Surrogate-model predictions

| Compound | Method | Remark | Work of separation W_sep [J m-2] |
|---|---|---|---|
| hexagonal NbN(10-11) on top of CaAg(001) | ML-r2SCAN+rVV10 | - | 2.23 |
| Ba3P4(010) on top of Ge(110) | ML-r2SCAN+rVV10 | - | 1.18 |
| Fm-3m NaCl(110) on Fdd2 Au2O3(110) | ML-r2SCAN+rVV10 | - | 1.22 |
| Ta(110) on top of BaSiO3(001) | ML-r2SCAN+rVV10 | this method failed a lab check: work of separation | 1.22 |
| Pm-3n V3Ge(111) on P63/mmc MoSe2(0001) | ML-r2SCAN+rVV10 | this method failed a lab check: work of separation | 1.44 |
| Imma MgB7(011) on R-3m CuRhO2(10-14) | ML-r2SCAN+rVV10 | - | 3.6 |
| P21/m ZrSe3(001) on Fdd2 Au2O3(100) | ML-r2SCAN+rVV10 | - | 0.44 |
| W(110)–B-ended aluminium diboride-structured ZrB2(0001) interface | ML-r2SCAN+rVV10 | this method has passed no lab check, and failed one on pairs that react | 6.11 |
| NiAl(110) on top of MgI2(0001) | ML-r2SCAN+rVV10 | this method failed a lab check: work of separation | 0.24 |
| I-42d CuPN2(110) on R-3m SnSb2Te4(0001) | ML-r2SCAN+rVV10 | - | 0.51 |
| Nb3Te(100) on top of NiMnSb(111) | ML-r2SCAN+rVV10 | - | 3.37 |
| In(101) on PdCoO2(01−12) (delafossite structure) | ML-r2SCAN+rVV10 | this method has passed no lab check, and failed one on pairs that react | 1.53 |